Within ML-r2SCAN+rVV10, CsBaSb (P4/nmm) (remark: without LO-TO splitting) is found to have a top optical phonon of 122 cm⁻¹.